Please note that all values here are machine-learned estimates of the indicated method's results, not actual calculations or measurements. Some random noise has been added.

The ML-predicted r2SCAN+rVV10 value of the film-substrate work of separation (including relaxation, with the impurity remaining on the surface where it is more stable) for a layer of Rh(111) on a substrate of calcite-type CaCO3(10-14) with 3.7e14 S atoms per square centimetre sandwiched between them (remark: this method failed a lab check: a work of adhesion's change between two substrates) is 0.4 J/m².
Question: For the Sn(100)/Co-ended FeSi-type CoSi(111) interface after the addition of B at 12.1 atoms per nm² (remark: not checked against measurements), what is the work of separation in ML-predicted r2SCAN? Answer: 0.5 J/m².
For a layer of Ta(110) on a substrate of baddeleyite-type HfO2(-111) with N at 1.00 monolayer coverage sandwiched between them (remark: this method failed a lab check: a work of adhesion's change between two substrates), the work of separation expected from ML-predicted r2SCAN+rVV10 is 1.5 J/m².
Property: work of adhesion (energy per area to part the interface into relaxed surfaces, leaving the impurity where the energy is lower); system: Au(001) bonded to AlF3(01-12) (rhombohedral trifluoride structure) with 1.2e15 S atoms per square centimetre in between (remark: this method failed a lab check: a work of adhesion's change between two substrates); ML-predicted r2SCAN+rVV10 value: 0.5 J/m2.
Our ML-predicted r2SCAN estimate of the separation energy per unit area (after relaxation, impurity kept on the side that minimizes the energy) for K(110) on TiSi(001) (FeB structure) with 5.7 atoms of O per square nanometre between them (remark: not checked against measurements) is about 1.3 J/m².
Note that the ML-predicted r2SCAN relaxed separation energy per unit area for rhombohedral trifluoride-type AlF3(10-10) coated with Ti(0001), with 9.2e14 atoms/cm² of S at the boundary (remark: not checked against measurements) is about 0.3 J/m2.
We report the ML-predicted r2SCAN+rVV10 relaxed work of adhesion for Au(001) bonded to CrB-type VB(111) with 1.00 ML of B in between (remark: this method has passed no lab check, and failed one on pairs that react) as 2.64 J/m2.
The relaxed separation energy per unit area obtained with ML-predicted r2SCAN for ReB2(11-20) (rhenium diboride structure) coated with Ag(111), with 1.3e15 atoms/cm² of N at the boundary (remark: not checked against measurements) is about 0.7 J/m2.
For the interfacial work of separation for a film of Ga(010) on NiSi2(110) (fluorite structure) with 1.12 ML of S at the interface (remark: not checked against measurements), the ML-predicted r2SCAN value is 0.5 J/m².
For the W(110)-on-Y2SiO5(-111) (X2 oxyorthosilicate structure) interface carrying B impurities at 9.2e14 cm⁻² (remark: not checked against measurements), the relaxed separation work expected from ML-predicted r2SCAN is 1.42 J/m2.
Within the ML-predicted r2SCAN+rVV10 approximation, the interfacial work of separation (both surfaces relaxed, impurity retained by the one that binds it more strongly) for the Au(111)/O-ended delafossite-type PtCoO2(0001) interface after the addition of a sheet density of 2.1e14 F atoms per cm² (remark: this method has passed no lab check, and failed one on pairs that react) takes the value about 0.88 J/m².
System: an overlayer of Au(111) on RuO2(110) (rutile structure) with O at a dose of 6.8e14 cm^-2 at the buried interface (remark: this method has passed no lab check, and failed one on pairs that react); functional: ML-predicted r2SCAN+rVV10; relaxed work of separation: 1.4 J/m2.
For the work of separation (relaxed separated slabs minus the joined interface, per unit area, with the impurity on its preferred side) of the NiAl(110)-on-HfO2(111) (baddeleyite structure) interface carrying Zr at a dose of 4.8e14 cm^-2 (remark: not checked against measurements), ML-predicted r2SCAN yields 1.5 J/m².
